| Formula | Symmetry | Theory | Result |
|---|---|---|---|
| C4H14Ga2N2Se5 | C2/c, monoclinic | ML-r2SCAN+rVV10 | m_h* 4.1 m_0 |
| MgCd3Te4 | Pmn21, orthorhombic | ML-r2SCAN+rVV10 | m_h* 0.83 m_0 |
| YbWN3 | P21/m, monoclinic | ML-r2SCAN | m_h* 1.81 m_0 |
| PdC10N2H10Br2 | C2, monoclinic | ML-r2SCAN+rVV10 | m_h* 6.2 m_0 |
| DyCrSe3 | Pnma, orthorhombic | ML-r2SCAN, without spin-orbit coupling, averaged at 300 K, over all directions | average hole effective mass 0.52 m_0 |
| LuAgP2S6 | P-31c, trigonal | ML-r2SCAN+rVV10 | m_h* 2.48 m_0 |
| CsK3As2O5 | Cm, monoclinic | ML-r2SCAN | m_h* 4.5 m_0 |
| AgSn2(AsO4)3 | R-3, rhombohedral | ML-r2SCAN | m_h* 17.0 m_0 |